Machine-learning estimates, not calculations

We ran ML-estimated r²SCAN+rVV10 on R-3m Bi2Te2Se (0001) on top of I4_1/a CaWO4 (001) and found that its work of separation is 0.27 J/m².

When P4/mmm Sr2Nb5O9 (001) on top of Im-3 IrAs3 (100) is calculated with ML-estimated r²SCAN+rVV10 (remark: this method failed a lab check: work of separation), the work of separation is 1.5 J/m².

We ran ML-estimated r²SCAN+rVV10 on Pna2_1 BiInO3 (110) on top of I4/mmm Ba2SnO4 (001) and found that its work of separation is 0.83 J/m².

When V(110) on BeAl2O4(101) (olivine structure) is calculated with ML-estimated r²SCAN+rVV10 (remark: this method failed a lab check: a work of adhesion's change between two substrates), the work of separation is 2.18 J/m².

We ran ML-estimated r²SCAN+rVV10 on Pm-3m NdHg (110) on top of Pm-3m TaIr3 (111) and found that its work of separation is 3.16 J/m².

When a Ga (010) coating on Mo2C (101) (ζ-Fe2N structure) is calculated with ML-estimated r²SCAN+rVV10 (remark: this method has passed no lab check, and failed one on pairs that react), the work of separation is 3.03 J/m².

When P6/mmm YSi2 (10-10) on top of Fm-3m Ir (100) is calculated with ML-estimated r²SCAN+rVV10, the work of separation is 4.99 J/m².

We ran ML-estimated r²SCAN+rVV10 on P21/m TaSe3(001) on R-3 Ba2BiSbO6(10-14) (remark: this method failed a lab check: work of separation) and found that its work of separation is 0.5 J/m².

When I4/mmm MoSi2 (101) on top of Cmcm HfGe2 (010) is calculated with ML-estimated r²SCAN+rVV10, the work of separation is 2.81 J/m².

We ran ML-estimated r²SCAN+rVV10 on P-3m1 TiTe2 (0001) on top of Fm-3m BaS (100) (remark: this method failed a lab check: work of separation) and found that its work of separation is 0.38 J/m².

We ran ML-estimated r²SCAN+rVV10 on F-43m AlP (110) on top of Pm-3m KZnF3 (100) and found that its work of separation is 1.62 J/m².

When Pm-3m PrCd (110) on top of Pm-3m MgPd (111) is calculated with ML-estimated r²SCAN+rVV10, the work of separation is 2.48 J/m².

We ran ML-estimated r²SCAN+rVV10 on Cmcm YGe (010) on top of Pm-3m LaPd3 (111) and found that its work of separation is 2.16 J/m².

We ran ML-estimated r²SCAN+rVV10 on P4/mbm V3B2 (100) on top of I4/mmm XeF2 (101) (remark: this method failed a lab check: work of separation) and found that its work of separation is 4.71 J/m².

We ran ML-estimated r²SCAN+rVV10 on Im-3m Nb(100) on P4/mmm Ba2Nb5O9(001) and found that its work of separation is 2.43 J/m².

When P6_3/mmc MnAs (10-11) on top of I4/mmm TiH2 (101) is calculated with ML-estimated r²SCAN+rVV10, the work of separation is 1.75 J/m².

When Pnma PtGe (001) on top of R-3m KSmS2 (10-14) is calculated with ML-estimated r²SCAN+rVV10 (remark: this method failed a lab check: work of separation), the work of separation is 0.74 J/m².

When Pm-3m LiTl (100) on top of Pm-3m YPt3 (100) is calculated with ML-estimated r²SCAN+rVV10, the work of separation is 3.18 J/m².

We ran ML-estimated r²SCAN+rVV10 on a Rh (001) coating on Li2SiO3 (100) (lithium metasilicate structure) (remark: this method failed a lab check: a work of adhesion's change between two substrates) and found that its work of separation is 0.75 J/m².

When Fm-3m LaMg3 (111) on top of Fm-3m Rb2O (111) is calculated with ML-estimated r²SCAN+rVV10 (remark: this method failed a lab check: work of separation), the work of separation is 1.1 J/m².

We ran ML-estimated r²SCAN+rVV10 on Pm-3m NbIr3 (110) on top of P4_2/mnm MgF2 (100) (remark: this method failed a lab check: work of separation) and found that its work of separation is 0.82 J/m².

When P4/mmm MnAl (001) on top of R-3m LaCuO2 (01-12) is calculated with ML-estimated r²SCAN+rVV10 (remark: this method failed a lab check: work of separation), the work of separation is 1.67 J/m².

When P63/mmc AuSn(0001) on P-3m1 SiTe2(0001) is calculated with ML-estimated r²SCAN+rVV10, the work of separation is 1.09 J/m².

We ran ML-estimated r²SCAN+rVV10 on Fm-3m Al (100) on top of P6_3/mmc K3As (10-11) (remark: this method failed a lab check: work of separation) and found that its work of separation is 0.51 J/m².